Every entry in this file is a machine-learned estimate of what the listed functional would return, not a calculated or measured result. Some random noise has been added.

ML-predicted HSE06 binding energy for rutile TiO2 containing the Te-on-O substitution and one Sb atom in place of a host Ti atom as nearest neighbours (remark: all defects neutral): 0.03 eV.
Going by ML-predicted HSE06, the pair binding energy (neutral charge states, negative if unbound) for the In-on-Zn substitution with Al at a site normally held by Zn as its nearest neighbour in ZnS (F-43m) should be about 0.2 eV.
ML-predicted HSE06 defect-pair binding energy for the nearest-neighbour pair of Re occupying one Ce site and one Cu atom in an interstitial position in fluorite CeO2 (remark: all defects neutral): 1.1 eV.
Applied to zinc-blende ZnSe with interstitial Nb sitting right next to a single Cl atom replacing Se, ML-predicted HSE06 gives the pair binding energy (neutral charge states, negative if unbound) as 0.7 eV.
Property: defect-pair binding energy; system: the first-neighbour pair formed by substitutional S on the Se site and a single H adatom in monolayer WSe2 (remark: all defects neutral); ML-predicted HSE06 value: 0.6 eV.
